Surrogate-model predictions

With estimated HSE06, we obtain for a single Zn atom replacing Ge and As on the O sublattice side by side in rutile GeO2 [P42/mnm] a pair binding energy (As_O(+3) + Zn_Ge(0) → As_O–Zn_Ge(+3)) of 4.63 eV.
With estimated HSE06, we obtain for vanadium (V, which isn't a vacancy) on Si's site next to vanadium (V, which isn't a vacancy) on Si's site in 4H-SiC [P63mc] a binding energy (positive if they attract) (vanadium_Si(-1) + vanadium_Si(-1) → vanadium_Si–vanadium_Si(-2)) of -0.22 eV.
With ML-estimated HSE06, we obtain for the first-neighbour pair formed by Fe on the Ga sublattice and interstitial F in zinc-blende GaSb a neutral complex dissociation energy of 0.52 eV.
With ML-HSE06, we obtain for a nearest-neighbor pair of a vacant O site and a C_Ga substitution in β-Ga2O3 [C2/m] (remark: shallow levels aren't counted) a transition level above valence band (+3/+1) of 2.87 eV.
With surrogate HSE06, we obtain for a P_Si substitution beside As on the N site in beta-Si3N4 (remark: shallow levels aren't counted) a transition level above valence band (+1/-1) of 3.49 eV.
With surrogate HSE06, we obtain for interstitial B atoms [+1] in BeO (wurtzite) a hopping barrier for long-range diffusion of 1.15 eV.
Calculations on migration of interstitial Fe in WSe2 [P63/mmc] (bulk 2H, charge +1) with estimated r2SCAN yield a migration barrier of 0.89 eV.
With surrogate HSE06, we obtain for migration of interstitial Mo in ZnSe [F-43m] (zinc-blende, charge 0) a hopping barrier for long-range diffusion of 1.05 eV.
With surrogate HSE06, we obtain for the nearest-neighbour pair of the O vacancy and As on the O sublattice in rutile SnO2 a neutral binding energy of 1.74 eV.
With estimated HSE06, we obtain for a nearest-neighbor pair of O in place of one Hf atom and Ba at a Hf site in monoclinic HfO2 a fixed-charge binding energy (q = -2) of 1.62 eV.
With ML-r2SCAN, we obtain for the interstitial Zr atom [+1] in WS2 (bulk 2H) a migration energy of 1.47 eV.
With ML-estimated r2SCAN, we obtain for Sn substituting Ta and migrating via a Ta vacancy in TaN [P-6m2] (WC-type) a migration barrier of 3.58 eV.
With estimated HSE06, we obtain for F on O's site next to K on Si's site in sinoite (Si2N2O) a fixed-charge binding energy (q = -4) of -0.11 eV.
Calculations on As on Si's site next to interstitial Li in low quartz (SiO2) with ML-predicted HSE06 yield a binding energy (positive if they attract) (As_Si(0) + Li_i(+1) → As_Si–Li_i(+1)) of 0.31 eV.
Calculations on migration of interstitial Sb in MoS2 [P63/mmc] (bulk 2H, charge +1) with ML-r2SCAN yield a migration enthalpy of 0.91 eV.
Calculations on the first-neighbour pair formed by one Y atom in place of a host In atom and a single Li atom replacing In in bixbyite In2O3 with ML-predicted HSE06 yield a complex binding energy, Li_In(-2) + Y_In(0) → Li_In–Y_In(-2) of 0.12 eV.